Ga7 Si1 Sr2 (P-4m2, tetragonal) by ML-r2SCAN -> shear sound velocity 2.29 km s⁻¹
Ca1 Cr2 Cu1 O8 (R-3, rhombohedral) by ML-r2SCAN -> shear sound velocity 2.88 km s⁻¹
Au7 Na2 Ti2 Y8 (Pm, monoclinic) by ML-r2SCAN -> shear sound velocity 1.69 km s⁻¹
Bi9 Ir1 Rh2 (P2₁/c, monoclinic) by ML-r2SCAN+rVV10 -> shear sound velocity 1.75 km s⁻¹
Hf1 N3 Sc2 (P-3m1, trigonal) by ML-r2SCAN -> shear sound velocity 4.93 km s⁻¹
ordered WTe₀.₅Se₁.₅ (P3m1, trigonal) by ML-r2SCAN+rVV10 -> shear sound velocity 2.01 km s⁻¹
Nd1 Pd1 Pt1 (P-62m, hexagonal) by ML-r2SCAN -> shear sound velocity 1.89 km s⁻¹
Ag1 Ba2 Zn3 (Cm, monoclinic) by ML-r2SCAN -> shear sound velocity 1.22 km s⁻¹
Be3 Cu1 Fe1 S2 Te3 (P-4m2, tetragonal) by ML-r2SCAN+rVV10 -> shear sound velocity 2.68 km s⁻¹
Fe1 Sn2 Te14 Y6 (P3, trigonal) by ML-r2SCAN -> shear sound velocity 1.67 km s⁻¹
BaAu2GeSi (I4mm) by ML-r2SCAN -> shear sound velocity 1.98 km s⁻¹
Ni3AuSn6 (R-3m) by ML-r2SCAN -> shear sound velocity 2.13 km s⁻¹
Sc3PdAl8 (R3m) by ML-r2SCAN -> shear sound velocity 4.31 km s⁻¹
Hf5 Mg4 Sn1 (I4/m, tetragonal) by ML-r2SCAN+rVV10 -> shear sound velocity 2.15 km s⁻¹
ordered Sc₃Sn₀.₅Ge₀.₅AuS₇ (C2/c, monoclinic) by ML-r2SCAN -> shear sound velocity 2.42 km s⁻¹
B4 Ca1 In1 Ta2 (Amm2, orthorhombic) by ML-r2SCAN -> shear sound velocity 3.46 km s⁻¹